A fitted model's guesses for known or invented materials (not simulated directly).

Calculations on a Mn substitutional on Ga in ordered GaSb0.125As0.875 [F-43m, No. 216] with ML-r2SCAN with HSE06 band edges (remark: further charges may be stable) yield a charge-state transition level (−/0) referenced to the VBM of 0.2 eV. Calculations on Zn on In's site in Cu2In2Te3S [C2] with ML-hybrid DFT (HSE06) (remark: further charges may be stable) yield a charge-state transition level (−/0) referenced to the VBM of 0.0 eV. With ML-hybrid DFT (HSE06), we obtain for Nb on Hf's site in CaHfS3 [Pnma] (remark: further charges may be stable) a charge-state transition level (−/0) referenced to the VBM of 1.7 eV. Calculations on a vacancy on the Ba sublattice in BaCu2Te2 [Pnma, No. 62] with ML-hybrid DFT (HSE06) (remark: further charges may be stable) yield a charge-state transition level (−/0) referenced to the VBM of 0.0 eV. Calculations on a Mg substitutional on Cu in CuC2N3 (copper(I) dicyanamide) [Cmcm, No. 63] with ML-r2SCAN+rVV10 with HSE06 band edges (remark: further charges may be stable) yield a charge-state transition level (−/0) referenced to the VBM of 3.4 eV. With ML-r2SCAN+rVV10 with HSE06 band edges, we obtain for Cd on Er's site in CsErCdS3 [Cmcm] (remark: further charges may be stable; 4f levels left out) a charge-state transition level (−/0) referenced to the VBM of 0.9 eV. With ML-r2SCAN with HSE06 band edges, we obtain for a W substitutional on Sb in Ca2BeSb6Te4S8 [P-1, No. 2] (remark: further charges may be stable) a charge-state transition level (−/0) referenced to the VBM of 0.8 eV. With ML-hybrid DFT (HSE06), we obtain for a N substitutional on Te in K3TeF7 [Cm, No. 8] (remark: further charges may be stable) a charge-state transition level (−/0) referenced to the VBM of 2.4 eV. Calculations on Li on the S site in LiTl2GaS5 [Pna2_1, No. 33] with ML-DD-RSH-CAM (remark: further charges may be stable) yield a charge-state transition level (−/0) referenced to the VBM of 1.9 eV. With ML-hybrid DFT (HSE06), we obtain for a N substitutional on Se in ordered MgSe0.75S0.25 [Pmn2_1, No. 31] (remark: further charges may be stable) a charge-state transition level (−/0) referenced to the VBM of 0.8 eV. With ML-r2SCAN+rVV10 with HSE06 band edges, we obtain for a Li substitutional on Mg in Mg2HgSe3 [Cc, No. 9] (remark: further charges may be stable) a charge-state transition level (−/0) referenced to the VBM of 0.5 eV. Calculations on a K substitutional on Ba in BaSi2O5 (barium disilicate) [C2/c, No. 15] with ML-r2SCAN with HSE06 band edges (remark: further charges may be stable) yield a charge-state transition level (−/0) referenced to the VBM of 1.8 eV. Calculations on a vacancy on the Ni sublattice in La2NiGaSe5 [R3m, No. 160] with ML-r2SCAN with HSE06 band edges (remark: further charges may be stable) yield a charge-state transition level (−/0) referenced to the VBM of 0.4 eV. Calculations on a Dy substitutional on Gd in Gd3Ga5O12 garnet with ML-r2SCAN with HSE06 band edges (remark: further charges may be stable; 4f levels left out) yield a charge-state transition level (−/0) referenced to the VBM of 5.5 eV. With ML-hybrid DFT (HSE06), we obtain for an Al substitutional on Ti in Sr2Ti4O9F2 [C2/m, No. 12] (remark: further charges may be stable) a charge-state transition level (−/0) referenced to the VBM of 1.0 eV. With ML-hybrid DFT (HSE06), we obtain for an As substitutional on S in BS2 (boron disulfide) [P2_1/c, No. 14] (remark: further charges may be stable) a charge-state transition level (−/0) referenced to the VBM of 2.2 eV. With ML-r2SCAN with HSE06 band edges, we obtain for a vanadium substitutional on Cu in Cu2WO4 [P-1, No. 2] (remark: further charges may be stable) a charge-state transition level (−/0) referenced to the VBM of 2.0 eV. With ML-r2SCAN with HSE06 band edges, we obtain for a Si substitutional on P in TiP4O12 [C2/c, No. 15] (remark: further charges may be stable) a charge-state transition level (−/0) referenced to the VBM of 1.5 eV. With ML-r2SCAN with HSE06 band edges, we obtain for a F substitutional on Se in Ga2GeSe4 [Pnma, No. 62] (remark: further charges may be stable) a charge-state transition level (−/0) referenced to the VBM of 1.1 eV. With ML-r2SCAN+rVV10 with HSE06 band edges, we obtain for P on Sn's site in Zn2Sn2SbP3 [P2221] (remark: further charges may be stable) a charge-state transition level (−/0) referenced to the VBM of 1.0 eV. Calculations on Mg on Al's site in Cu2Al2TeS3 [C2] with ML-hybrid DFT (HSE06) (remark: further charges may be stable) yield a charge-state transition level (−/0) referenced to the VBM of 0.1 eV. With ML-hybrid DFT (HSE06), we obtain for a Ni substitutional on Sn in Ag2ZnSnSeS3 [P1, No. 1] (remark: further charges may be stable) a charge-state transition level (−/0) referenced to the VBM of 0.3 eV. With ML-hybrid DFT (HSE06), we obtain for a Ni substitutional on Zn in YZnAsO [P4/nmm, No. 129] (remark: further charges may be stable) a charge-state transition level (−/0) referenced to the VBM of 0.6 eV. With ML-hybrid DFT (HSE06), we obtain for an O self-interstitial in Sr2YTaO6 (strontium yttrium tantalate) [C2/m, No. 12] (remark: further charges may be stable) a charge-state transition level (−/0) referenced to the VBM of 2.5 eV.